ML-r2SCAN with HSE06's shift predicts that melt-quenched amorphous SiBaO<sub>x</sub>N<sub>y</sub> (Si:Ba = 59:41, O:N = 55:45) (remark: a learned potential made the glass; this method failed a lab check) has an index of refraction at 633 nm of 1.862.

ML-r²SCAN predicts that Lu6Cu3Ni3Bi4Te5 (C2/m) has an interband part of Im ε(ω) at a photon energy of 0.5 eV of 15.4.